I0.4Au0.6 shows an ML-estimated hardness of around 1.13 GPa.